ML-r²SCAN with HSE06 band edges predicts that Ge (110) contacted by NbGe2 (remark: this method failed a lab check) has an Ec − EF at the interface of 0.58 eV.

ML-r²SCAN+rVV10 gives a-Ca0.78La0.22O1.11 (remark: a learned potential made the glass) a per-atom formation energy of -3.10 eV/atom.

ML-r²SCAN+rVV10 gives Cl4K2RbTl in P2/m, #10 a mh* of 3.5 m_0.

ML-DFT-r2SCAN predicts that Au2MgO4 in C222_1, #20 has a G of 45.2 GPa.

ML-r²SCAN+rVV10 gives BCd4Cl7H4 in P3m1, #156 a G of 9.0 GPa.

ML-DFT-r2SCAN predicts that In4Mg4Na3 in C2/m, #12 has a room-temperature resistivity of 24.2 uOhm cm.

ML-DFT-r2SCAN gives Au5Sr3 in Cmcm, #63 a plasma frequency ωp of 3.36 eV.

ML-r²SCAN+rVV10 gives an Al (111) coating on rock salt-type NbC (001) (remark: this method failed a lab check) a work of separation (WoS) of 1.76 J m⁻².

ML-DFT-r2SCAN gives K2O5Si2 in Cc, #9 a total (electronic + ionic) dielectric constant of 5.73.

an ML model of a dielectric-dependent hybrid+SOC predicts that the interface of BiSc0.25Al0.75O3 with AgSbO3 on a (001) SrTiO3 substrate (remark: this method failed a lab check) has a valence band discontinuity ΔEv (positive if higher in BiAl0.75Sc0.25O3) of 0.08 eV.

ML-DFT-r2SCAN predicts that a (013)-oriented surface of Ga9Mn2Y3 in Immm, #71 has a surface energy of 1.19 J m⁻².

ML-DFT-r2SCAN predicts that Ga2O6TiZn in P1, #1 has an estimated Eg of 3.15 eV.